# Output of a DFT surrogate for possibly hypothetical materials (not first-principles results)

Zn₄MgTe₅ in No. 156 by ML-DFT (r2SCAN) → average lattice thermal conductivity κ_L at 300 K without isotope scattering (Boltzmann transport equation, r2SCAN) 11.4 W/mK
CuGdSrTeS₂ in No. 63 by ML-r2SCAN+rVV10 → average lattice thermal conductivity κ_L at 300 K without isotope scattering (Boltzmann transport equation, r2SCAN) 2.38 W/mK
Rb4Al3Sb16As in I-42m, temperature: 300 by ML-r2SCAN+rVV10 → average lattice thermal conductivity κ_L at 300 K without isotope scattering (Boltzmann transport equation, r2SCAN) 0.57 W/mK
ZnBeTe₂ in No. 33 by ML-DFT (r2SCAN) → average lattice thermal conductivity κ_L at 300 K without isotope scattering (Boltzmann transport equation, r2SCAN) 16.0 W/mK
Sn₅SeS₄ in No. 36 by ML-r2SCAN+rVV10 → average lattice thermal conductivity κ_L at 300 K without isotope scattering (Boltzmann transport equation, r2SCAN) 1.64 W/mK
AgCaGaS3 in Cm by ML-DFT (r2SCAN) → average lattice thermal conductivity κ_L at 300 K without isotope scattering (Boltzmann transport equation, r2SCAN) 1.15 W/mK
BeB2O4 in Pnma by ML-DFT (r2SCAN) → average lattice thermal conductivity κ_L at 300 K without isotope scattering (Boltzmann transport equation, r2SCAN) 100 W/mK
InVGaSiTe4 in I-4 by ML-r2SCAN+rVV10 → average lattice thermal conductivity κ_L at 300 K without isotope scattering (Boltzmann transport equation, r2SCAN) 2.88 W/mK
Na2GaLuO4 in Pbca, temperature: 300 by ML-DFT (r2SCAN) → average lattice thermal conductivity κ_L at 300 K without isotope scattering (Boltzmann transport equation, r2SCAN) 3.8 W/mK
Al₂GeS₄ in No. 164, at a temperature of 300 K by ML-r2SCAN+rVV10 → isotopically pure κ_ph 5.7 W/mK
W₂LaTlO₈ in No. 12, temperature: 300 by ML-DFT (r2SCAN) → average lattice thermal conductivity κ_L at 300 K without isotope scattering (Boltzmann transport equation, r2SCAN) 1.47 W/mK
SnAl₄P₆ in No. 10, at a temperature of 300 K by ML-r2SCAN+rVV10 → isotopically pure κ_ph 11.9 W/mK
NiCoZrYSb₂ in No. 160, temperature: 300 by ML-DFT (r2SCAN) → average lattice thermal conductivity κ_L at 300 K without isotope scattering (Boltzmann transport equation, r2SCAN) 11.7 W/mK
NiSbO₃ in No. 148, at a temperature of 300 K by ML-r2SCAN+U → isotopically pure κ_ph 8.8 W/mK
Rh₅TlEr₂S₁₁ in No. 115, at a temperature of 300 K by ML-r2SCAN+rVV10 → isotopically pure κ_ph 2.21 W/mK
Cs2Ca2Gd4Cu2SnS12 in P-1, at 300 K by ML-DFT (r2SCAN) → isotopically pure κ_ph 1.26 W/mK